compound  space group  case  method  result
Fe4Ni6Sn3Ge3Ru8  P-43m, no. 215  -  ML-DFT-r2SCAN  permittivity at 633 nm (ε1) 3.9
Fe2RhZn2  I4/mmm  -  ML-optB86b-vdW  size of the spin polarisation at Fermi level 29.2 %
AlSiP3  Pnma, no. 62  -  ML-DFT-r2SCAN  longitudinal sound speed 8.23 km/s
ZnCaS2  Pna21, no. 33  at 300 K  ML-DFT-r2SCAN  tunnelling percent of conductivity 10.2